Properties predicted by machine learning for materials that may not exist

Calculations on AlLa3K6O9 (space group P-3m1) with ML-DFT (r2SCAN) yield a mean electron effective mass of 0.67 m_e.
Calculations on TlGaMo2O8 (space group Pnma) with ML-r²SCAN+U yield a mean electron effective mass of 4.3 m_e.
With ML-r²SCAN+U, we obtain for LiPb2Mn3O8 (space group C2/m) a mean electron effective mass of 1.17 m_e.
Calculations on Gd4Ca3O9 (space group R3) with ML-DFT (r2SCAN) yield a mean electron effective mass of 0.70 m_e.
With ML-DFT (r2SCAN), we obtain for CaBeSi2N4 (space group I4cm) a mean electron effective mass of 0.69 m_e.
Calculations on KSb (space group Pna21) with ML-r²SCAN+rVV10 yield a mean electron effective mass of 0.51 m_e.
Calculations on SnLa2Br2 (space group R-3m) with ML-r²SCAN+rVV10 yield a mean electron effective mass of 0.41 m_e.
With ML-r²SCAN+rVV10, we obtain for C5H10BrN3O (space group P-1) a mean electron effective mass of 5.8 m_e.
With ML-r²SCAN+rVV10, we obtain for Rb2ZnNp3O8 (space group R3m) a mean electron effective mass of 6.8 m_e.
Calculations on Pb2BiAgK8O12 (space group Pc) with ML-r²SCAN, without spin-orbit coupling, over all directions yield a mean electron effective mass of 1.95 m_e.
With ML-DFT (r2SCAN), we obtain for CrKGeS4 (space group Pm) a mean electron effective mass of 0.82 m_e.
Calculations on CsZn4Fe5S12 (space group P1) with ML-r²SCAN+rVV10 yield a mean electron effective mass of 7.5 m_e.
Calculations on BaFrPS4 (space group P21/m) with ML-r²SCAN+rVV10 yield a mean electron effective mass of 0.79 m_e.
With ML-DFT (r2SCAN), we obtain for SnLa2O2S3 (space group Pnma) a mean electron effective mass of 0.75 m_e.
With ML-r²SCAN+rVV10, we obtain for AuTeBr7 (space group P-1) a mean electron effective mass of 1.36 m_e.
With ML-DFT (r2SCAN), we obtain for Al2MgGeN4 (space group I-42m) a mean electron effective mass of 0.32 m_e.
With ML-DFT (r2SCAN), we obtain for Ba2BiNbO6 (space group R-3) a mean electron effective mass of 0.70 m_e.
Calculations on Si2SnOs2WSe3S9 (space group R3m) with ML-r²SCAN+rVV10 yield a mean electron effective mass of 0.74 m_e.
With ML-r²SCAN+rVV10, we obtain for GaAgP2S6 (space group C2) a mean electron effective mass of 0.32 m_e.
Calculations on bismuth nickel oxide (space group R3) with ML-r²SCAN+U yield a mean electron effective mass of 1.71 m_e.
Calculations on Al2Hf3Ge2O13 (space group P-3) with ML-r²SCAN, without spin-orbit coupling, over all directions yield a mean electron effective mass of 1.60 m_e.
With ML-r²SCAN+rVV10, we obtain for KPaCl6 (space group C2/m) a mean electron effective mass of 25.8 m_e.
With ML-DFT (r2SCAN), we obtain for InGaSi3Ru3O15 (space group Pc) a mean electron effective mass of 7.1 m_e.
Calculations on CrMnKCl6 (space group P-31c) with ML-r²SCAN+U yield a mean electron effective mass of 17.2 m_e.
With ML-r²SCAN+rVV10, we obtain for Ga3Bi5Cl12 (space group R-3c) a mean electron effective mass of 5.4 m_e.
With ML-r²SCAN+rVV10, we obtain for BaSnS3 (space group Cmcm) a mean electron effective mass of 0.249 m_e.
With ML-r²SCAN+rVV10, we obtain for O16H12CdN6S4 (space group P21/c) a mean electron effective mass of 1.14 m_e.
Calculations on Ti4Zn3NiO12 (space group P21) with ML-DFT (r2SCAN) yield a mean electron effective mass of 4.9 m_e.
Calculations on Ca3Si2P4 (space group P21/c) with ML-r²SCAN+rVV10 yield a mean electron effective mass of 0.56 m_e.
With ML-r²SCAN+rVV10, we obtain for Li15H14F2O2Si (space group P-1) a mean electron effective mass of 1.55 m_e.
With ML-r²SCAN+rVV10, we obtain for IrInBr6 (space group C2) a mean electron effective mass of 1.96 m_e.
Calculations on ordered Ba0.5Ca0.5S (space group P4/n) with ML-r²SCAN+rVV10 yield a mean electron effective mass of 0.56 m_e.